Estimated by a model fitted to DFT

bixbyite Y2O3, complex of a tellurium atom occupying an oxygen site and zinc at an yttrium site; ML-estimated HSE06 (remark: shallow levels aren't counted); -1/-3 level relative to the VBM: 5.36 eV